A fitted model's guesses for materials that may not exist (not simulated directly)

Calculations on PbSb2Cl2 (P2_1/m) with ML-HSE yield an estimated band gap of 0.87 eV. With ML-HSE, we obtain for Nb2N2Sn (P2_1/m) an estimated band gap of 0.00 eV. Calculations on barium cerium sulfide (Ba2Ce3S8) (C2/m) with ML-HSE yield an estimated band gap of 2.18 eV. With ML-HSE, we obtain for calcium scandium silicide (CaSc2Si2) (R3m) an estimated band gap of 0.00 eV. Calculations on Cs4Mg3VCr3GaO12 (P2/m) with ML-HSE yield an estimated band gap of 2.77 eV. Calculations on SiBi4Se8 (F-43m) with ML-GW (G0W0@r²SCAN) yield an estimated band gap of 1.18 eV. With ML-DD-r²SCANH with spin-orbit coupling, we obtain for Li2NiSiSe4 (I-42m) an estimated band gap of 2.06 eV. With ML-HSE, we obtain for RbB4CN3 (Pmm2) an estimated band gap of 1.85 eV. Calculations on CdCuPtSiS4 (I-4) with ML-HSE yield an estimated band gap of 0.94 eV. With ML-HSE, we obtain for lanthanum yttrium scandium sulfide (La2Y3Sc3S8) (I4/mmm) an estimated band gap of 0.00 eV. Calculations on W2O13P3 (P-1) with ML-HSE yield an estimated band gap of 1.27 eV. With ML-HSE, we obtain for bismuth chromium oxide (Bi2Cr3O12) (C2/c) an estimated band gap of 2.93 eV. Calculations on copper gold fluoride (Cu3AuF8) (P-1) with ML-GW (G0W0@r²SCAN) yield an estimated band gap of 2.83 eV. Calculations on Sr2SiSe4 (P2_1/m) with ML-GW (G0W0@r²SCAN) yield an estimated band gap of 3.93 eV. Calculations on NiSb2H2F14 (P21/c) with ML-HSE yield an estimated band gap of 5.83 eV. With ML-HSE, we obtain for NiCsAsO4 (P2_1/m) an estimated band gap of 4.78 eV. With ML-HSE, we obtain for CdKBr2F (P2_1/m) an estimated band gap of 4.40 eV. Calculations on Y8CN3S3 (R-3m) with ML-HSE yield an estimated band gap of 0.00 eV. Calculations on magnesium indium tin oxide (MgIn14SnO24) (P1) with ML-HSE yield an estimated band gap of 2.68 eV. With ML-G0W0 with spin-orbit coupling, we obtain for Zn2Ge2AsP3 (C2/c) an estimated band gap of 1.63 eV. With ML-HSE, we obtain for C6H18B3Cl6N3Si3 (R3c) an estimated band gap of 6.64 eV. With ML-DD-r²SCANH with spin-orbit coupling, we obtain for BaB2Te2S6 (P4_1) an estimated band gap of 2.34 eV. Calculations on B8H4FN3O3 (P-1) with ML-HSE yield an estimated band gap of 4.68 eV. Calculations on IrRhNdLaO6 (Imm2) with ML-DD-r²SCANH with spin-orbit coupling (remark: 4f levels left out) yield an estimated band gap of 1.65 eV. Calculations on Cu3BeSb2Te7 (C2/c) with ML-HSEsol yield an estimated band gap of 0.00 eV. With ML-HSE, we obtain for SF8 (C2/m) an estimated band gap of 6.35 eV. With ML-HSE, we obtain for sodium bismuth neptunium sulfide (NaBiNpS4) (Imma) an estimated band gap of 2.11 eV. With ML-HSE, we obtain for barium dysprosium tantalum oxide (Ba2DyTaO6) (P2_1/c) (remark: 4f levels left out) an estimated band gap of 5.16 eV. With ML-HSE, we obtain for thallium lead lanthanum bromide (TlPbLaBr6) (P-31c) an estimated band gap of 4.34 eV. With ML-HSE, we obtain for LiAc2CoO6 (P21/c) an estimated band gap of 2.05 eV. Calculations on ordered Li0.5Rb0.5AcO2 (P4/mmm) with ML-DD-r²SCANH with spin-orbit coupling yield an estimated band gap of 4.39 eV. Calculations on FeLi3Ge4P5 (Imm2) with ML-evGW0 yield an estimated band gap of 1.40 eV.